Estimates for ideal, clean interfaces

With estimated r2SCAN+rVV10, we obtain for a Ru (101̄0)/Cu (110) stack a W_sep of 3.79 J/m².
With estimated r2SCAN+rVV10, we obtain for a ZrSiO₄ (100)/TiPtGe (110) stack a W_sep of 1.88 J/m².
Calculations on a SnO₂ (110)/MgTiO₃ (011̄2) stack with estimated r2SCAN+rVV10 yield a W_sep of 1.14 J/m².
With estimated r2SCAN+rVV10, we obtain for a ZnGeN₂ (010)/t-ZrO₂ (100) stack a W_sep of 1.46 J/m².
With estimated r2SCAN+rVV10, we obtain for P4/mmm NbRu(111) on Fm-3m PbTe(110) (remark: this method failed a lab check: work of separation) a W_sep of 2.22 J/m².
With estimated r2SCAN+rVV10, we obtain for a Pd (111)/AgAlSe₂ (110) stack (remark: this method failed a lab check: work of separation) a W_sep of 1.78 J/m².
With estimated r2SCAN+rVV10, we obtain for a CoSn₂ (100)/Bi₂Se₃ (0001) stack (remark: this method failed a lab check: work of separation) a W_sep of 0.41 J/m².
Calculations on R-3m RbLuO2(10-14) on R-3m KLaS2(10-11) with estimated r2SCAN+rVV10 yield a W_sep of 0.49 J/m².
Calculations on a Ti₃AlC₂ (0001)/YGa₂ (101̄1) stack with estimated r2SCAN+rVV10 yield a W_sep of 3.14 J/m².
With estimated r2SCAN+rVV10, we obtain for a ZrPtGe (001)/Sr₂ZnN₂ (110) stack (remark: this method failed a lab check: work of separation) a W_sep of 1.71 J/m².
Calculations on a Tm (0001)/LaB₆ (111) stack with estimated r2SCAN+rVV10 yield a W_sep of 2.86 J/m².
Calculations on a CdAs₂ (100)/Ca₄As₂O (101) stack with estimated r2SCAN+rVV10 yield a W_sep of 1.38 J/m².
Calculations on a ZnRh₂O₄ (111)/MgRh₂O₄ (111) stack with estimated r2SCAN+rVV10 yield a W_sep of 2.94 J/m².
With estimated r2SCAN+rVV10, we obtain for a ThNi₂ (101̄1)/AlGaN₂ (110) [wurtzite (10-10)] stack (remark: this method failed a lab check: work of separation) a W_sep of 2.89 J/m².
Calculations on a RuAl₂ (001)/RbTbS₂ (101̄4) stack with estimated r2SCAN+rVV10 yield a W_sep of 0.99 J/m².
Calculations on a Nb₅Si₃ (100)/Cr₃Si (100) stack with estimated r2SCAN+rVV10 yield a W_sep of 4.36 J/m².